Estimates for ideal, clean interfaces

With ML-r2SCAN+rVV10, we obtain for a delafossite PtCoO₂(011̄2)/cubic LaS(100) junction a work of separation of 2.6 J m-2.
Calculations on a cubic LaMg(110)/cubic HfRu(110) junction with ML-r2SCAN+rVV10 yield a work of separation of 2.71 J m-2.
Calculations on Fddd RuGa2(010) on R-3m GeSb2Te4(0001) with ML-r2SCAN+rVV10 yield a work of separation of 0.98 J m-2.
With ML-r2SCAN+rVV10, we obtain for an orthorhombic K₂PtS₂(011)/tetragonal CdGeAs₂(100) junction a work of separation of 0.48 J m-2.
Calculations on an orthorhombic PdGe(011)/tetragonal Ta₂B(101) junction with ML-r2SCAN+rVV10 yield a work of separation of 3.95 J m-2.
Calculations on a Ba(110)/V-terminated A15-structured V₃Si(111) stack with ML-r2SCAN+rVV10 (remark: this method has passed no lab check, and failed one on pairs that react) yield a work of separation of 1.75 J m-2.
With ML-r2SCAN+rVV10, we obtain for I4/mcm Ta2B(001) on I4/mmm In(101) a work of separation of 2.62 J m-2.
With ML-r2SCAN+rVV10, we obtain for a tetragonal NbP(103)/tetragonal PdHg(101) junction a work of separation of 1.9 J m-2.